Values estimated by a neural network for real and hypothetical materials (not calculations).

- CmBN₂ in R3̄c, neutral V(N), N-rich conditions: ML-r2SCAN defect formation energy 4.35 eV
- Mg₂Al₆Ga₇As in P4/mmm: ML-r2SCAN, quasi-harmonic to first order αV/3 at room temperature (r2SCAN) 22.0 ppm/K
- CsTh₂AsP₂ in P3̄m1, Nb(Th): an ML model of the study of a defect (r2SCAN+rVV10, against HSE06's band edges) (remark: further charges may be stable) mid-gap defect formation energy in the most favourable chemical-potential limit 1.69 eV
- CuSrV2O7 in Cmcm: ML-r2SCAN rigidity modulus 33.0 GPa
- KSn2 in P63/mmc, (11-20) surface: ML-r2SCAN workfunction 3.22 eV
- MgPd₂Se₄ in P2₁/m, (100) face, from the bulk band edges: ML-HSE06 VBM depth below vacuum 5.96 eV
- CaSr₂(PO₄)₂ in R3̄m, (0001) face: ML-r2SCAN VBM depth below vacuum 4.66 eV
- NiPd₄Li in Pmmm: ML-r2SCAN plasma frequency ωp 5.06 eV
- VS₂I₂ in C2/m, (010) face: ML-r2SCAN E_surf 0.10 J/m^2
- AlTi2V2S8 in Imm2, at 300 K: ML-r2SCAN+rVV10 isotopically pure lattice thermal conductivity 7.9 W/(m·K)
- HfVRhAl in F4̄3m: ML-r2SCAN heat of formation -0.75 eV atom⁻¹
- SrLa2Zr2Bi2O12 in P21, O migration by the vacancy mechanism, charge: 3, path: the easiest: ML-HSE06 on a learned potential's paths migration barrier Em 0.72 eV